# Machine-learning estimates for materials that may not exist

* Zr-Sc-Sn-Rh compound Zr₅Sc₉Sn₃Rh₂ (C2/m, No. 12): ML-DFT (r2SCAN) shear modulus 41.9 GPa
* La-Ni-Cu-Ga compound LaNiCu₂Ga (Imm2, No. 44): ML-DFT (PBEsol) shear modulus 24.7 GPa